Predictions of a model fitted to DFT for real and hypothetical materials (not first-principles results).

* As₂PdY₂ [P6₃mc, No. 186]: ML-r2SCAN mean interband ε2 from 800 to 2500 nm 7.9